Machine-learning estimates, not calculations

α-quartz SiO$_{2}$, pair made of substitutional strontium on the silicon site and substitutional phosphorus on the oxygen site; ML-estimated HSE06 (remark: shallow levels aren't counted); acceptor level (0/−) above E$_{v}$ 3.83 eV
4H-SiC (space group P63mc), S on C's site next to interstitial Be; ML-predicted HSE06 (remark: shallow levels aren't counted); double donor level (2+/+) above E$_{v}$ 2.31 eV
m-HfO$_{2}$, pair made of substitutional zirconium on the hafnium site and substitutional selenium on the oxygen site; ML-predicted HSE06 (remark: shallow levels aren't counted); transition level (6+/4+) above E$_{v}$ 0.73 eV
β-Ga$_{2}$O$_{3}$, pair made of manganese in an interstitial position and lithium in an interstitial position; ML-estimated HSE06 (remark: shallow levels aren't counted); transition level (4+/3+) above E$_{v}$ 1.06 eV
monoclinic ZrO2 (space group P21/c), Mg on Zr's site next to Re on Zr's site; ML-predicted HSE06 (remark: shallow levels aren't counted); acceptor level (0/−) above E$_{v}$ 3.23 eV
hexagonal GaN, pair made of chlorine in an interstitial position and a nitrogen vacancy; surrogate HSE06 (remark: shallow levels aren't counted); donor level (+/0) above E$_{v}$ 2.09 eV
theta-Al$_{2}$O$_{3}$ (space group C2/m, #12), pair made of substitutional tantalum on the aluminum site and substitutional boron on the aluminum site; surrogate HSE06 (remark: shallow levels aren't counted); acceptor level (0/−) above E$_{v}$ 6.25 eV
diamond cubic Si (space group Fd$\bar{3}$m, #227), pair made of substitutional zinc and substitutional aluminum; estimated HSE06 (remark: shallow levels aren't counted); acceptor level (0/−) above E$_{v}$ 0.28 eV